Estimated by a model fitted to DFT

Within surrogate r2SCAN+rVV10, Bi2Al4O9(001) (Pbam)/MgSe(100) (Fm-3m) is found to have a work of separation of 0.72 J/m².

HfSi2(010) (Cmcm)/FeSe2(001) (Pnnm) was studied in surrogate r2SCAN+rVV10 (remark: this method failed a lab check: work of separation), where its work of separation equals 2.79 J/m².